## Ti$_3$ZnTcRh (I4mm, no. 107)
ML-r²SCAN results
formation energy with spin-orbit coupling: -0.6 eV/atom

## VCoRuPt (Pmmm)
ML-r²SCAN results
states at the Fermi level: 0.56 per eV per atom

## SrCaV2O7 (Pnma)
ML-r²SCAN results
highest polar longitudinal frequency: 1013 cm-1

## VTe (I4$_1$md, no. 109)
ML-r²SCAN results
wavelength (dip in reflectance): 604 nm

## V4GaRuN2 (P-6m2)
ML-r²SCAN results
magnon bandwidth: 251 meV

## ZnS$_2$O$_6$F$_2$ (R-3, no. 148), (11-20) surface plane
ML-r²SCAN results
filled surface states above valence top: 0.31 eV

## Y5BiAs4 (R-3m)
ML-r²SCAN+rVV10 results
resistivity times mean free path along worst axis: 133 ×10⁻¹⁶ Ω m²

## Y4Al15Co7Si9 (C2/c)
ML-r²SCAN results
reflectance (650 nm): 52 %

## Cs$_3$Sb$_2$Br$_9$ (P-3m1, no. 164)
ML-r²SCAN+rVV10 results
vibrational free energy (600 K): -288 meV/atom

## ICl$_3$O$_8$ (C222$_1$, no. 20)
ML-rev-vdW-DF2 results
volume: 17 Å³ per atom

## C$_2$PtGa (P4/mmm, no. 123)
ML-r²SCAN results
reflectance (550 nm): 40 %

## Mn$_2$AuC (R-3m, no. 166)
ML-r²SCAN results
permittivity at 633 nm (ε2): 21